Properties predicted by machine learning for materials that may not exist

ML-r²SCAN+U run on BaNi3P2O8(OH)2 (R-3m) finished: gap slope with pressure = 0 meV/GPa
ML-DFT-r2SCAN run on monoclinic SiSO4 (Cc, No. 9) finished: gap slope with pressure = -5 meV/GPa
ML-DFT-r2SCAN run on monoclinic NaAlGeO4 (P2_1, No. 4) finished: gap slope with pressure = 51 meV/GPa
ML-DFT-r2SCAN run on monoclinic YNbO4 (C2/c, No. 15) finished: gap slope with pressure = -3 meV/GPa